Approximate values: calculated results with some random noise added.

If you need the segregation energy from the bulk for B_Si at the a-Ti₀.₆₂(Si,Ge)0.38/Si₀.₅Ge₀.₅ contact (sample 1, plane 3, site 2, neighbours: 2 Ge, 2 Si), approximate r²SCAN (VASP, unrelaxed) gives -0.2 eV.
What does approximate r²SCAN give for the lowest energy found relative to the nearest pair (charge -2, 4.24 Å apart) of a Zr substitutional on Hf paired with a C substitutional on O in monoclinic HfO₂? -0.04 eV.
In the approximate r²SCAN description of interstitial oxygen at the interface of GaP grown on (001)-oriented silicon (0.84 × 10¹⁴ atoms per square centimeter), the shift of the band offsets (GaP less Si) is about 0.00 eV.
For an O monovacancy paired with a Ca substitutional on Ga in beta-Ga₂O₃, approximate HSE06 gives the binding energy (positive if they attract) (between neutral defects) as about 2.1 eV.
For the migration barrier (in all three dimensions) of interstitial F (Fᵢ) diffusion in Ge (q = -1), approximate r²SCAN yields 0.95 eV.
Approximate r²SCAN predicts the lowest energy found relative to the nearest pair (charge -1, 4.22 Å apart) for a Si substitutional on Hf paired with a N substitutional on O in ferroelectric orthorhombic HfO₂ to be about 0.30 eV.
With approximate r²SCAN+rVV10 with HSE06 band edges, the electron barrier from the lower sheet into the upper for a bilayer with HfSe₂ on top of BiTeI is about 0.41 eV.
The approximate r²SCAN+rVV10 with HSE06 band edges data give the hole barrier from the lower sheet into the upper for a bilayer with PbI₂ on top of MoTe₂ (remark: this method failed a lab check: barrier for holes) as about 1.81 eV.
Here the transition level above valence band (0/-1) for a C interstitial in Si is given by approximate HSE06 as 0.9 eV.
For Cl as an interstitial at the interface of Si0.5Ge0.5 on Si(001) (1.69×10¹⁴ per cm²) (remark: the alloy is an ordered stand-in), we find the approximate HSE06 partition energy (inside Si0.5Ge0.5 less inside Si) to be -0.05 eV.
For the partition energy (inside Ge less inside Si0.25Ge0.75) for substitutional Al on Ge or Si sites at the Ge/Si₀.₂₅Ge₀.₇₅(001) interface (1.59 × 10¹⁴ atoms per square centimeter) (remark: the alloy is an ordered stand-in), the approximate HSE06 value is about 0.09 eV.
System: the Ge/Si(110) heterojunction with Sn on an interfacial Ge or Si site (1.59 × 10¹⁴ atoms per square centimeter); functional: approximate r²SCAN; shift of the band offsets (Ge less Si): about 0.00 eV.
The entry for the O self-interstitial paired with a H interstitial in c-In₂O₃ records the approximate HSE06 transition level below conduction band (+2/+1) as about 1.76 eV.
Modelling Al0.5Ga0.5N/GaN on GaN(0001) (remark: this method failed a lab check: barrier for holes) with approximate HSE06 with spin–orbit coupling, one finds that the hole barrier from the first layer into the second is about -0.23 eV.
The approximate r²SCAN (VASP, on a learned potential's structure, cutoff ev: 450, grain ang: 14, mesh ang: 32, relaxed ang: 10, semicore: True) functional places the segregation energy per defect for a (11-21) grain boundary in Ru with C in hole 1 at -0.4 eV.
What does approximate HSE06 give for the segregation energy (from the interior of GaAs) of substitutional Se on the As site at the Al₀.₅Ga₀.₅As/GaAs(001) interface (1.56 × 10¹⁴ atoms per square centimeter)? about -0.2 eV.
Result for O in place of N at the interface of AlN on GaN(0001) (0.71×10¹⁴ per cm²), approximate r²SCAN level, segregation energy (from the interior of AlN): -0.03 eV.
